Estimates from a network trained on simulations for possibly hypothetical materials (not calculations):

We ran ML-r2SCAN+rVV10 on C-ended tungsten carbide-structured MoC (0001) covered by Ga (010) (remark: this method failed a lab check) and found that its work of separation is 3.94 J/m².
We ran ML-r2SCAN+rVV10 on MnP-structured PtSi (011) covered by Ru (0001) (remark: this method failed a lab check) and found that its work of separation is 3.66 J/m².
We ran ML-r2SCAN+rVV10 on Si-ended FeSi-structured CoSi (111) covered by Rh (001) (remark: this method failed a lab check) and found that its work of separation is 4.65 J/m².
We ran ML-r2SCAN+rVV10 on MnP-structured NiGe (111) covered by Zn (0001) (remark: this method failed a lab check) and found that its work of separation is 1.65 J/m².
When ruthenium diboride-structured OsB2 (110) covered by Au (111) is calculated with ML-r2SCAN+rVV10 (remark: this method failed a lab check), the work of separation is 2.58 J/m².
When K(110) on Si-ended RuSi(111) (caesium chloride structure) is calculated with ML-r2SCAN+rVV10 (remark: this method failed a lab check), the work of separation is 1.26 J/m².
When Pt(001) on Li2O(111) (antifluorite structure) is calculated with ML-r2SCAN+rVV10 (remark: this method failed a lab check), the work of separation is 1.13 J/m².
When Ti-ended 211 MAX-structured Ti2AlC (0001) covered by Au (111) is calculated with ML-r2SCAN+rVV10 (remark: this method failed a lab check), the work of separation is 4.42 J/m².